Calculated results with some random noise added

Q: What does approximate HSE06 give for Ba on Hf's site next to Lu on Hf's site in monoclinic HfO2 (remark: the host may rearrange around Ba_Hf–Lu_Hf(0); the host may rearrange around Ba_Hf(+1); a lower state of Ba_Hf(+1) may be missing)?
A: The energy gain upon Ba_Hf(+1) + Lu_Hf(-1) → Ba_Hf–Lu_Hf(0) is 0.55 eV.